Machine-learning estimates, not calculations

With ML-HSE06, we obtain for B on Hf's site next to P on O's site in HfZrO4 in Pc (an ordered alloy) a binding energy, neutral complex from neutral partners of 3.99 eV. Calculations on the Y-on-Ca substitution with the V_F defect as its nearest neighbour in α-CaF2 with ML-predicted HSE06 (remark: shallow levels aren't counted) yield a distance of the +1/0 level below the conduction band of 1.98 eV. With surrogate r2SCAN, we obtain for substitutional Ba on the Ge sublattice diffusing with a Ge vacancy [-6] in GeO2 in P42/mnm (rutile) a hopping barrier for long-range diffusion of 2.61 eV. With estimated HSE06, we obtain for a Lu_Hf substitution beside Lu at a Hf site in polar orthorhombic HfO2 a neutral complex dissociation energy of 0.73 eV. With ML-predicted HSE06, we obtain for a Sc_Zr substitution beside Ba in place of one Zr atom in monoclinic ZrO2 in P21/c (remark: shallow levels aren't counted) a -1/-3 ionization level above the VBM of 2.02 eV. Calculations on W occupying one In site adjacent to one K atom in an interstitial position in bixbyite In2O3 with ML-estimated HSE06 yield a neutral-state association energy of -0.58 eV. Calculations on a nearest-neighbor pair of a Na_i interstitial and germanium on the silicon site in zinc-blende SiC with ML-estimated HSE06 yield a binding energy in the neutral charge state of 0.07 eV. With ML-estimated HSE06, we obtain for a vacancy on the S sublattice with Li at an interstitial site as its nearest neighbour in 2H-MoS2 in P63/mmc (remark: shallow levels aren't counted) a CBM-referenced depth of ε(0/-1) of 0.58 eV. With ML-predicted HSE06, we obtain for Pt at a site normally held by Ge and substitutional Al on the Si site on neighbouring sites in SiGe, ordered as zinc blende (the real alloy is random) a neutral-state association energy of 0.81 eV. With ML-HSE06, we obtain for Ga substituting for Be with the Ni interstitial as its nearest neighbour in wurtzite BeO in P63mc a binding energy of the -3 complex of 0.96 eV. With surrogate DFT-HSE06, we obtain for Ge incorporated on the Al sublattice adjacent to an interstitial vanadium atom in alpha-Al2O3 in R-3c (remark: shallow levels aren't counted) a (0/-1) defect level above the top of the valence band of 6.52 eV. With estimated HSE06, we obtain for a nearest-neighbor pair of a Li_Ga substitution and a C_In substitution in CuAu-I ordered InGaAs2 in P-4m2 (an ordered alloy) (remark: shallow levels aren't counted) a position of the 0/-1 level above the VBM of 0.12 eV. With ML-predicted HSE06, we obtain for an extra, interstitial Li atom beside interstitial Cl in Cu2O in Pn-3m a reaction energy gain for Cl_i(-1) + Li_i(+1) → Cl_i–Li_i(0) of 0.92 eV. With ML-estimated HSE06, we obtain for the Cl_Te-La_Cd complex in zinc-blende CdTe (remark: shallow levels aren't counted) a transition level above valence band (+2/0) of 1.33 eV. Calculations on a nearest-neighbor pair of an extra, interstitial C atom and Cd on the Ga site in α-GaN with ML-predicted HSE06 (remark: shallow levels aren't counted) yield a 0/-1 thermodynamic level (from VBM) of 2.47 eV. Calculations on F on O's site next to interstitial Cl in sinoite (Si2N2O) with ML-HSE06 yield a neutral binding energy of 4.6 eV.